The ML-estimated direct energy gap exhibited by ScAgS2 is 2.19 electron volts.
The ML-estimated direct energy gap exhibited by AgIn<sub>0.92</sub>Sn<sub>0.08</sub>O<sub>2</sub> is 3.07 electron volts.